Learned estimates of DFT results for possibly hypothetical materials.

Within ML-r2SCAN+rVV10, triclinic Ti5H16CrN2O4 (space group P-1) is found to have an E_coh of 4.07 eV/atom.
Within ML-DFT-r2SCAN, hexagonal LuRbO2 (space group P63/mmc) is found to have an E_coh of 5.62 eV/atom.
Within ML-DFT-r2SCAN, tetragonal Al2CdSiAs4 (space group I-4) is found to have an E_coh of 3.44 eV/atom.
Within ML-DFT-r2SCAN, CsAgSe4 (space group P212121) is found to have an E_coh of 2.77 eV/atom.
trigonal PbSbSe2Cl (space group P321) was studied in ML-r2SCAN+rVV10, where its E_coh equals 3.16 eV/atom.
Within ML-DFT-r2SCAN, La14ScGe14SBr9 (space group P21/c) is found to have an E_coh of 4.75 eV/atom.
rhombohedral AlZr4 (space group R-3m) was studied in ML-DFT-r2SCAN, where its E_coh equals 5.44 eV/atom.
L12 Al3Pu was studied in ML-DFT-r2SCAN, where its E_coh equals 3.87 eV/atom.